Estimates from a network trained on simulations for possibly hypothetical materials (not calculations):

tetragonal S4TeZn5 (space group I-4), neutral vacant tellurium site (Va(Te)), Te-rich / ML-r2SCAN+rVV10 / formation enthalpy 3.33 eV